| Compound | Symmetry | Method | Remark | Result |
|---|---|---|---|---|
| film of cubic GaP(110) on rhombohedral LiCoO2(0001), fit 2 | - | ML-r2SCAN+rVV10 with HSE06 band edges | - | valence band offset of GaP with respect to LiCoO2 -0.1 eV |
| SiC(110) (zinc blende structure)/Mo(110) interface | - | ML-r2SCAN+rVV10 with HSE06 band edges | - | Ec − EF at the interface 0.5 eV |
| CrSnF6 | P-1 | ML-r2SCAN+U and HSE06 | - | static relative permittivity 5.4 |
| Cs2MnTi3O8 | No. 166 | ML-r2SCAN+U, with HSE06's ε∞ | - | static relative permittivity 25 |
| Zr51C49 glass (mass density 1.864 g cm⁻³) | - | ML-r2SCAN+rVV10 | a learned potential made the glass | formation energy E_f -0.4 eV atom⁻¹ |
| orthorhombic Zr3AlN(021)/orthorhombic Cr3C2(001) stack | - | ML-r2SCAN+rVV10 | this method failed a lab check | work of separation W_sep 4.1 J/m^2 |
| Mg3V2Zn2GaN7 | No. 61 | ML-GW (G0W0 from r2SCAN) | - | estimated E_gap 1.2 eV |
| amorphous Ga51Sn28Zn21 oxide | - | ML-r2SCAN | a learned potential made the glass | static relative permittivity εr 13 |